ML estimates for possibly hypothetical materials:

ML-r2SCAN shifted to the HSE06 gap gives Li2S (space group Fm-3m) a n(0) of 1.93.